Predictions of a model fitted to DFT for known or invented materials (not first-principles results)

Crystal, Space group, System, Method, Remark, Result
(11-21) Zn6Cu5La surface, "P-3m1, no. 164", -, ML-r2SCAN meta-GGA, -, WF 3.76 eV
Os2Na3Sb5, "Pc, no. 7", at 300 K, ML-r2SCAN meta-GGA, -, isotopically pure lattice thermal conductivity 1.27 W/m-K
Co2FeGa(100) contact on rhombohedral BaTiO3(11-20), -, -, ML-r2SCAN+rVV10 with HSE06 band edges, this method failed a lab check, n-type Schottky barrier height 0.29 eV
50.8SiO2–36.2HfO2–13P2O5 glass (mol%), -, -, ML-r2SCAN meta-GGA, a learned potential made the glass, total dielectric constant (electronic + ionic) 6.53
ZnRa3S4, "P63mc, no. 186", -, ML-r2SCAN+rVV10, -, modulus of elasticity in shear 18.3 GPa
YKRb2Br6, "P21/c, no. 14", -, ML-r2SCAN+rVV10, -, me* 5.5 m0
Li3Ge2As4Pt6, "Pmmm, no. 47", -, ML-r2SCAN meta-GGA, -, K0 119 GPa
CoMn3Ti2, "P4332, no. 212", -, "ML-r2SCAN, quasi-harmonic to first order", -, direction-averaged linear expansion coefficient αL(300 K) computed with the r2SCAN functional 10.0 ppm/K
Pd2YSeO4F3, "C2/m, no. 12", Sn substituting for O, ML-HSE06 hybrid DFT, further charges may be stable, transition level ε(+1/0) measured from the VBM 1.06 eV
Sr4Ta2O9, P63/m, W on Ta's site, ML-DD-RSH-CAM, further charges may be stable, transition level ε(+1/0) measured from the VBM 5.23 eV
single-layer ZrNCl contacted by Sb(0001), -, -, ML-r2SCAN+rVV10, -, work per unit area to rigidly separate the interface 0.20 J m⁻²
Ag2MgDy2, "P63/mmc, no. 194", -, ML-r2SCAN meta-GGA, -, ωp 3.65 eV
Ag3Ga3Al2La6Se18, "P-1, no. 2", -, ML-r2SCAN meta-GGA, without LO-TO splitting, highest optical phonon frequency at Γ 361 cm^-1
"trigonal SiO2(01-11)/Sb2TeSe2(0001) heterojunction, coincidence cell 2", -, -, ML-r2SCAN+rVV10 with HSE06 band edges, -, valence band offset ΔEv (positive if lower in Sb2TeSe2) -3.91 eV
Ge/In0.5625Al0.4375P on GaP(001), -, -, ML-HSE06+SOC, this method failed a lab check, conduction band offset ΔEc (positive if lower in Ge) -0.15 eV
amorphous Ta58Nb22Si20 oxide, -, -, ML-r2SCAN+rVV10, a learned potential made the glass, E_form -2.97 eV/atom
Ba3GaSe4Br, Pnma, at 300 K, ML-r2SCAN+rVV10, -, isotopically pure lattice thermal conductivity 0.59 W/m-K
La0.73Hf0.16Si0.11O0.977N0.439 glass, -, -, ML-r2SCAN+rVV10, a learned potential made the glass, Young's modulus E 84 GPa
(210) MnBaS2 surface, "Pna21, no. 33", -, ML-r2SCAN meta-GGA, -, surface energy γ 0.52 J m⁻²
monolayer MoSSe (Se side down) on Mg(0001), -, -, ML-r2SCAN+rVV10, -, work per unit area to rigidly separate the interface 0.49 J m⁻²
Sn3InMgKCs2, "P212121, no. 19", temperature: 300, ML-r2SCAN meta-GGA, -, "isotope-pure κph at T = 300 K, averaged over directions (BTE, r2SCAN) 0.303 W/m-K"
GaCdSbSe, "R3m, no. 160", Te substituting for Sb, ML-HSE06 hybrid DFT, further charges may be stable, acceptor ionization energy (0/-1) 1.29 eV
(010) BeLi2SiO4 surface, "Pc, no. 7", -, ML-r2SCAN+rVV10, -, ionisation energy 6.62 eV
Nb15PdLaSr7O48, "P1, no. 1", "neutral O vacancy, O-rich", ML-r2SCAN meta-GGA, -, E_form 1.30 eV
BiScCaSr3O8, "P21/c, no. 14", -, ML-r2SCAN meta-GGA, -, estimated electronic band gap 2.80 eV
Hf in the Al matrix (T = 800 K), -, -, ML-r2SCAN meta-GGA, -, grain boundary segregation free energy -0.32 eV
Ba3KSiS3, "Pban, no. 50", -, ML-r2SCAN meta-GGA, -, ε(0) 12.2
interface of GaAs with Al0.25Ga0.75As0.3125P0.6875 (substrate: Si0.25Ge0.75(001)), -, -, ML-HSE06+SOC, this method failed a lab check, valence band offset ΔEv (positive if lower in Al0.25Ga0.75As0.3125P0.6875) 0.37 eV
amorphous Ge25S31Se44, -, -, ML-r2SCAN+rVV10, a learned potential made the glass, E_form -0.17 eV/atom
45.5SiO2–40.9MgO–13.6Sc2O3 glass (mol%), -, -, an ML model of a learned potential, -, dens. 2.92 g cm⁻³
Cu7La8O19, "P-1, no. 2", -, ML-r2SCAN+U, -, formation enthalpy -2.55 eV/atom
Si7H6N2O5, Cc, -, ML-r2SCAN+rVV10, -, estimated electronic band gap 3.99 eV